| formula | space group | functional | result |
|---|---|---|---|
| Ag₃LaSe₃ | R3̄ | ML-r2SCAN meta-GGA | electronic permittivity 8.1 |
| Re₂Rb₃KSbN₇ | P2₁/c | ML-r2SCAN meta-GGA | electronic permittivity by r2SCAN 3.89 |
| CaZn3Ga2Sb2O12 | Pn-3 | ML-r2SCAN and HSE06 | electronic permittivity 3.89 |
| BiGeSe3 | R-3 | ML-r2SCAN and r2SCAN+rVV10 | electronic permittivity 11.0 |
| calcium magnesium pyrophosphate (CaMgP₂O₇) | P1̄ | ML-r2SCAN+U and HSE06 | electronic permittivity 2.63 |
| BaZnLa₂O₆ | C2/m | ML-HSE06 hybrid DFT | electronic permittivity 4.34 |
| CdZn₈Mg₇F₃₂ | Cmmm | ML-HSE06 hybrid DFT | electronic permittivity 2.14 |
| PO2F | P21/c | ML-HSE06, on the structure from r2SCAN | electronic permittivity in HSE06 2.13 |